These calculated values have been blurred a little, so none is exact.

When an yttrium-for-hafnium substitution next to a nitrogen-for-oxygen substitution (Y_Hf–N_O) in monoclinic ordered Hf₀.₅Zr₀.₅O₂ (Pc, chemically ordered alloy) is treated with approximate r2SCAN meta-GGA, the ΔE relative to the closest pair (lowest found, q = -2, d = 4.02 Å) is about -0.37 eV.
At the approximate r2SCAN meta-GGA level, the ΔE relative to the closest pair (lowest found, q = +1, d = 3.53 Å) for a germanium-for-silicon substitution next to a fluorine-for-oxygen substitution (Ge_Si–F_O) in α-quartz SiO₂ is about 0.22 eV.
What does approximate r2SCAN meta-GGA give for the ΔE relative to the closest pair (lowest found, q = +2, d = 5.44 Å) of a gallium-for-cadmium substitution next to a chlorine-for-tellurium substitution (Ga_Cd–Cl_Te) in sphalerite-type CdTe? -0.18 eV.
The approximate r2SCAN meta-GGA functional places the ΔE relative to the closest pair (lowest found, q = +2, d = 4.35 Å) for a fluorine-for-carbon substitution next to a boron-for-carbon substitution (F_C–B_C) in 4H-SiC (P6₃mc) at 0.41 eV.
The ΔE relative to the closest pair (lowest found, q = 0, d = 4.71 Å) for a substitutional tin atom next to a substitutional carbon atom (Sn_Ge–C_Ge) in Ge-I, according to approximate r2SCAN meta-GGA, is 0.5 eV.
The approximate r2SCAN meta-GGA prediction for the ΔE relative to the closest pair (lowest found, q = -1, d = 5.51 Å) of Sr on La's site next to Y on La's site in hexagonal La2O3 (P-3m1) is about -0.06 eV.
The approximate r2SCAN meta-GGA result for the ΔE relative to the closest pair (lowest found, q = 0, d = 4.45 Å) of F on O's site next to Ga on Hf's site in HfZrO4 (Pc, an ordered alloy) is about 0.37 eV.
In the approximate r2SCAN meta-GGA description of a selenium-for-sulfur substitution next to a rhenium-for-molybdenum substitution (Se_S–Re_Mo) in molybdenite (MoS₂) (P6₃/mmc), the ΔE relative to the closest pair (lowest found, q = +1, d = 3.98 Å) is about 0.1 eV.
What does approximate r2SCAN meta-GGA give for the ΔE relative to the closest pair (lowest found, q = 0, d = 3.38 Å) of a phosphorus-for-silicon substitution next to a carbon-for-nitrogen substitution (P_Si–C_N) in β-Si₃N₄? 1.16 eV.
The approximate r2SCAN meta-GGA functional places the ΔE relative to the closest pair (lowest found, q = +1, d = 3.75 Å) for the oxygen vacancy next to a scandium-for-zirconium substitution (V_O–Sc_Zr) in monoclinic ZrO₂ (P2₁/c) at about 0.50 eV.
[approximate r2SCAN meta-GGA] The ΔE relative to the closest pair (lowest found, q = 0, d = 4.57 Å) for a lithium-for-zinc substitution next to a fluorine-for-oxygen substitution (Li_Zn–F_O) in zincite (ZnO) is about 0.67 eV.
Result for a substitutional tin atom next to a substitutional magnesium atom (Sn_C–Mg_C) in cubic C (Fd3̄m), approximate r2SCAN meta-GGA level, ΔE relative to the closest pair (lowest found, q = -2, d = 2.52 Å): 0.14 eV.
